Machine-learning estimates, not calculations

{"formula": "Cm InGa3N4(010) [wurtzite (11-20)] on R-3m RbErO2(0001)", "xc": "ML-r2SCAN+rVV10", "ideal work of separation (W_sep) [J/m^2]": 0.47}
{"formula": "I4/mcm Ir3Si(101) on R-3c TeO3(01-12)", "xc": "ML-r2SCAN+rVV10", "remark": "this method failed a lab check: work of separation", "ideal work of separation (W_sep) [J/m^2]": 3.15}
{"formula": "LiF(100) (Fm-3m)/AlInP2(112) (P-4m2) [zincblende (110)]", "xc": "ML-r2SCAN+rVV10", "ideal work of separation (W_sep) [J/m^2]": 0.43}
{"formula": "PrH2(111) (Fm-3m)/Ag(110) (Fm-3m)", "xc": "ML-r2SCAN+rVV10", "ideal work of separation (W_sep) [J/m^2]": 1.42}